Neural-network predictions for materials that may not exist (not first-principles results):

Q: What does ML-r2SCAN give for Hf2AuSn3 (P-1)?
A: The reflectance at 450 nm is 53.5 %.

Q: What does ML-r²SCAN+U give for Be3Ti3(TeO6)(PO4)2 (P321)?
A: The predicted energy gap including spin-orbit interaction is 2.09 eV.

Q: What does ML-r2SCAN give for Ca3Zn3Sb4 (I-43d)?
A: The frequency of the uppermost LO branch as q → 0 is 213 cm^-1.

Task: estimate the ML-r2SCAN result for Li2CdCO4 (Pmn2_1).
Answer: conduction-band polaron mass 0.85 m₀

Task: estimate the ML-r2SCAN result for Ce4SiC2S (P-6m2).
Answer: reflectance at 633 nm 42.8 %

Q: What does ML-r2SCAN give for ScAsPdZn (F-43m)?
A: The rms band velocity at the Fermi level is 5.02 ×10⁵ m/s.

Task: estimate the ML-r2SCAN result for titanium pyroarsenate (C2/c).
Answer: density of states effective mass for electrons 2.52 m₀

Q: What does ML-r²SCAN+rVV10 give for rhenium(0001) in contact with zirconium nitride (001) (remark: this method failed a lab check)?
A: The work of adhesion W_ad (at most 2γ_metal) is 3.18 J m-2.

Task: estimate the ML-r²SCAN+SOC result for GaBr2F (Pnna).
Answer: spin-splitting parameter α of the conduction band 0.0000 eV Å

Q: What does ML-r²SCAN+rVV10 give for RbGaP2 (Cmme)?
A: The E_coh is 3.19 eV/atom.

Task: estimate the ML-HSE06+SOC result for AlAs0.9375P0.0625/GaAs0.0625Sb0.9375 on GaSb(001).
Answer: predicted energy gap of the first layer 1.03 eV

Q: What does ML-r2SCAN give for LuPa3In2Ge (Cmcm)?
A: The C44 is 42.9 GPa.

Task: estimate the ML-r2SCAN result for CaNi3Ge2B2Rh3 (I4/mmm).
Answer: reflectance at 450 nm 49.6 %

Task: estimate the ML-r²SCAN with HSE06's shift result for a-Zr-Ba-O (cation ratio Zr:Ba = 70:30) (remark: a learned potential made the glass; this method failed a lab check).
Answer: refractive index at 633 nm 2.029

Task: estimate the ML-r²SCAN+rVV10 result for Ba2Ca2Ga2SbAsO12 (P-1).
Answer: E_CB2 − E_CB1 2.08 eV

Task: estimate the ML-r2SCAN result for Pd7AsSe2 (I4/mmm).
Answer: imaginary dielectric function ε_2 (interband only) at 2 eV 15.3

Q: What does ML-r2SCAN give for Na2CdTiO4 (I-42m)?
A: The magnetization M is 0.000 μ_B/atom.

Task: estimate the ML-r²SCAN+rVV10 result for RbTlTeSe (Cc).
Answer: phonon free energy F_ph(200 K) -35.1 meV per atom

Task: estimate the ML-r²SCAN+rVV10 and r²SCAN result for BaLi2ZrS4 (I222).
Answer: maximum e_31,f of a clamped film 0.249 C m⁻²

Q: What does ML-r2SCAN give for MoCo2PtN (Imm2)?
A: The ħω_p (intraband, unscreened) is 3.17 eV.

Task: estimate the ML-r²SCAN+U result for LaSnVO5 (C2/c).
Answer: theoretical density 5.57 g/cc

Task: estimate the ML-r2SCAN result for Ni6CdGa5 (I-4).
Answer: imaginary dielectric function ε_2 (interband only) at 1 eV 11.8

Q: What does ML-r²SCAN+rVV10 give for InTe2Se2 (C2/c)?
A: The reflectance at 550 nm is 45.6 %.

Task: estimate the ML-r2SCAN result for MgIrPdGe2 (P4/nmm).
Answer: reflectance at 450 nm 50.7 %

Task: estimate the ML-r2SCAN result for La12Co6In (Im-3).
Answer: Weiss temperature 275 K

Q: What does ML-r2SCAN give for Ba2Pd4GeSi3 (P-4m2)?
A: The solar absorptivity of the opaque material is 35.0 %.

Q: What does ML-r²SCAN shifted to the HSE06 gap+SOC give for BaMgSn2Se4 (P2/m)?
A: The direct-transition absorption onset at α = 10 × 10⁴ cm⁻¹ is 1.98 eV.

Q: What does ML-r²SCAN+rVV10 give for CaTi2O4(021) (Cmcm) on top of gold(100) (Fm-3m)?
A: The ΔΦ (film relative to the substrate) is -2.27 eV.

Q: What does ML-r2SCAN give for Eu4Ge3Ir4Au9 (I4mm)?
A: The predicted energy gap including spin-orbit interaction is 0.00 eV.

Task: estimate the ML-r²SCAN+rVV10 shifted to the HSE06 gap result for NaInCl4 (C2/m).
Answer: constringence 35.7

Q: What does ML-r2SCAN give for hexagonal monocalcium aluminate?
A: The m_e* in the ab plane is 0.47 m₀.

Task: estimate the ML-r²SCAN+rVV10 shifted to the HSE06 gap result for BaLaCuSe3 (Cmcm).
Answer: direct-transition absorption onset at α = 10 × 10⁴ cm⁻¹ 3.37 eV